Surrogate-model predictions

Calculations on the 1NN complex of Cu at a site normally held by Si with C substituting for O in α-quartz SiO2 with surrogate HSE06 (remark: shallow levels aren't counted) yield a position of the -1/-2 level above the VBM of 5.93 eV.
Calculations on a complex of N occupying one O site and a single K interstitial at nearest-neighbour separation in α-Al2O3 with ML-predicted HSE06 (remark: shallow levels aren't counted) yield a (+3/+2) level measured from the valence band maximum of 0.65 eV.
With ML-HSE06, we obtain for beryllium on the silicon site next to lanthanum replacing a hafnium atom in hafnon, HfSiO4 an energy released by the reaction Be_Si(+1) + La_Hf(0) → Be_Si–La_Hf(+1) of 1.24 eV.
With surrogate HSE06, we obtain for N on O's site next to interstitial Fe in polar orthorhombic HfO2 (remark: shallow levels aren't counted) a 0/-1 charge-state transition energy above the VBM of 3.94 eV.
With estimated HSE06, we obtain for the Au_Si-F_Si pair in diamond cubic Si in Fd-3m (remark: shallow levels aren't counted) a transition level for +2/+1 relative to the VBM of 0.34 eV.
With ML-HSE06, we obtain for S at a site normally held by N in the first coordination shell of Ti substituting for Si in beta-Si3N4 a binding energy (Fermi level at the valence band's top) of 0.27 eV.
With surrogate HSE06, we obtain for a complex of Ag occupying one Ga site and substitutional Ti on the Ga site at nearest-neighbour separation in wurtzite GaN (remark: shallow levels aren't counted) a (+1/0) level measured from the valence band maximum of 0.46 eV.
With surrogate HSE06, we obtain for the La_Hf-K_i complex in Hf0.5Zr0.5O2 in hafnia's polar orthorhombic form, with Hf and Zr in alternate (001) planes (remark: shallow levels aren't counted) a +1/0 level, VBM-referenced of 0.6 eV.
Calculations on a Mg atom occupying a Sc site paired with substitutional W on the Sc sublattice in cubic Sc2O3 in Ia-3 with ML-predicted HSE06 yield a fixed-charge binding energy (q = +1) of 0.66 eV.
Calculations on Ta substituting for In next to the F-on-O substitution in bixbyite In2O3 with ML-estimated HSE06 yield a binding energy for all-neutral constituents of -0.84 eV.
Calculations on vacancy-assisted Ba on Ge sites (with V_Ge) with charge -4 in germanium with estimated HSE06 yield a diffusion barrier of 2.44 eV.
With surrogate HSE06, we obtain for lanthanum substituting for zirconium next to a vacancy on the silicon site in zircon (ZrSiO4) a binding energy (positive if they attract) (La_Zr(-1) + v_Si(0) → La_Zr–v_Si(-1)) of 0.85 eV.
Calculations on As on O's site next to Ca on Ga's site in monoclinic Ga2O3 with estimated HSE06 yield a binding energy of the -2 complex of -0.72 eV.
Calculations on the V_As-O_i complex in zinc-blende AlAs in F-43m with surrogate HSE06 yield a E_B (neutral) of 1.51 eV.
Calculations on Cl migration by the vacancy mechanism in BeO in P63mc (wurtzite, on O's site, paired with a vacancy of O, charge +3) with ML-predicted r2SCAN yield a long-range migration barrier of 2.62 eV.
With ML-HSE06, we obtain for C at an O site next to a Be interstitial in monoclinic ZrO2 (remark: shallow levels aren't counted) a CBM-referenced depth of ε(+8/+6) of 3.14 eV.